A machine-learned model estimated all of the following values to approximate the stated functional; they are not calculations or measurements. Some random noise has been added.

Note that the ML-HSE06 pair binding energy (energy of the isolated neutral defects minus that of the neutral pair) for a pair of adjacent defects in SiGe, ordered as zinc blende (the real alloy is random) comprising the Sr-on-Si substitution and one F atom in an interstitial position is 1.9 eV.
Based on ML-r2SCAN, the interfacial segregation energy (energy at the preferred interface site, taking the semiconductor interior as zero) for the La (fcc)/Ge(110) interface with Si substituting for Ge (remark: an idealized interface) is estimated at 0.0 eV.
Our ML-HSE06 estimate of the pair binding energy for the nearest-neighbour pair of Mo substituting for Ti and Cu substituting for Ti in rutile TiO2 (remark: all defects neutral) is about 1.3 eV.
With the ML-r2SCAN functional, the interface segregation energy (lowest-energy interface site minus semiconductor bulk site) for amorphous Dy0.6Hf0.4O1.7 on SiGe3(001) with substitutional Te on the Si site at the interface (remark: an idealized interface; a learned potential made the glass) works out to -1.86 eV.
Using ML-r2SCAN, we find that the minimum segregation energy (interface minus semiconductor interior, at the most favourable site) for ZrSi on Ge(001) with substitutional N on the Ge site at the interface (remark: an idealized interface) is -3.8 eV.
Within ML-r2SCAN, the interface segregation energy (lowest-energy interface site minus semiconductor bulk site) for substitutional B on the Ge site at the interface that Ge(001) forms with Ga (remark: an idealized interface) comes to -0.36 eV.
In the ML-HSE06 description of interstitial Cr and substitutional Sb on the O site side by side in SnO, the pairing energy (isolated neutral defects minus neutral pair, positive if bound) is 0.41 eV.
ML-r2SCAN | the Bi_Si substitutional defect located at the Si(001)/amorphous Al2Mg2O5 boundary (remark: an idealized interface; a learned potential made the glass) | dopant segregation energy (best interface site relative to the semiconductor interior, negative if the interface is preferred) | -0.6 eV
